| Crystal | Space group | Method | Remark | Result |
|---|---|---|---|---|
| YBi₂Se₄ | #166 | ML-rev-vdW-DF2 | - | formation energy -0.8 eV per atom |
| Sr2CaAsN | P4/mmm | ML-r²SCAN+rVV10 | - | hole mass 0.4 m_e |
| monoclinic Ni₃Sn₄(100) grown on rhombohedral MgTiO₃(0001), lattice match 3 | - | ML-r²SCAN+rVV10 | this method failed a lab check | work of separation 1.3 J/m² |
| K₃MnMoO₇ | #107 | ML-r²SCAN+U | - | bulk modulus 52 GPa |
| Tl₂Ca₂O₅ | #36 | ML-r2SCAN | - | electron effective mass 0.4 electron masses |
| (101̄1) Ti₄Co₃ surface | #148 | ML-r2SCAN | - | surface energy 2.4 J/m² |
| InₓGa₁₋ₓAs (x = 0.75)/In₀.₅₆₂₅Ga₀.₄₃₇₅As₀.₉₃₇₅Sb₀.₀₆₂₅ (substrate: In₀.₆₂₅Al₀.₃₇₅As(001)) | - | ML-HSE06 + SOC | this method failed a lab check | hole barrier from the first layer into the second 0.0 eV |
| Eu(SO₃)Cl | #51 | ML-r²SCAN and HSE06 | - | electronic permittivity 3.1 |